All results below come from a machine-learned surrogate that estimates what the named method would give; none is a calculation or measurement. Some random noise has been added.

Based on ML-estimated r2SCAN, the work of separation (relaxed separated slabs minus the joined interface, per unit area, with the impurity on its preferred side) for the Ta(110)/CaF2(111) (fluorite structure) stack with a sheet density of 7.9e14 Cl atoms per cm² between the layers (remark: not checked against measurements) is estimated at 0.05 J/m².
In ML-estimated r2SCAN+rVV10, the separation energy per unit area (after relaxation, impurity kept on the side that minimizes the energy) associated with the RuAl(110)/polar orthorhombic hafnia-type HfO2(210) stack with 11.4 atoms of H per square nanometre between the layers (remark: this method failed a lab check: a work of adhesion's change between two substrates) is 0.9 J/m².
The ML-estimated r2SCAN number for the interfacial work of separation (both surfaces relaxed, impurity retained by the one that binds it more strongly) of the Au(001)/MnP-type NiSi(011) interface with an amount of N equivalent to 0.67 ML (remark: not checked against measurements) is 1.13 J/m2.
Next is Ru(0001)/O-ended PdCoO2(0001) (delafossite structure) with a sheet density of 4.2e14 O atoms per cm² between film and substrate (remark: not checked against measurements), where ML-estimated r2SCAN puts the impurity-modified work of separation at about 1.1 J/m2.
The short answer is that the ML-estimated r2SCAN+rVV10 work of adhesion (energy per area to part the interface into relaxed surfaces, leaving the impurity where the energy is lower) for CuAu(101) on rutile-type SnO2(101) with O at an areal density of 8.8 nm^-2 where the two meet (remark: this method failed a lab check: a work of adhesion's change between two substrates) is 1.3 J/m2.
If you need the impurity-modified work of separation for Co(0001) in contact with TiN(110) (rock salt structure) across an interface containing an amount of P equivalent to 0.17 ML (remark: this method has passed no lab check, and failed one on pairs that react), ML-estimated r2SCAN+rVV10 gives about 2.5 J/m2.
Question: For TiAl(101) on AlF3(01-12) (rhombohedral trifluoride structure) with 7.6 atoms/nm² of F where the two meet (remark: not checked against measurements), what is the work of separation in ML-estimated r2SCAN? Answer: about 0.5 J/m².
With ML-estimated r2SCAN+rVV10, the relaxed separation work for Os(0001) bonded to ZnO(10-10) (wurtzite structure) with C at a dose of 1.2e15 cm^-2 in between (remark: this method failed a lab check: a work of adhesion's change between two substrates) is 1.74 J/m2.
[ML-estimated r2SCAN+rVV10] The relaxed work of separation (cost per unit area of detaching the film, with the impurity on the more favourable face) for an overlayer of Cu(111) on B-ended aluminium diboride-type NbB2(0001) with 5.3 S atoms per square nanometre at the buried interface (remark: this method has passed no lab check, and failed one on pairs that react) is about 1.0 J/m².
Note on the Rh(111)/delafossite-type PtCoO2(11-20) junction incorporating 10.4 atoms of Mg per square nanometre (remark: not checked against measurements): relaxed work of separation (impurity left on the energetically preferred surface) with ML-estimated r2SCAN is about 2.7 J/m2.
For a system consisting of CuPd(110) on spinel-type ZnGa2O4(001) with F impurities at 8.7e14 cm⁻² where the two meet (remark: this method failed a lab check: a work of adhesion's change between two substrates), the ML-estimated r2SCAN+rVV10 work of separation after relaxation is about 1.47 J/m².
For the relaxed film-substrate work of separation of β-gallia-type Al2O3(100) coated with In(101), with a sheet density of 1.2e15 N atoms per cm² at the boundary (remark: this method failed a lab check: a work of adhesion's change between two substrates), ML-estimated r2SCAN+rVV10 yields about 0.4 J/m2.
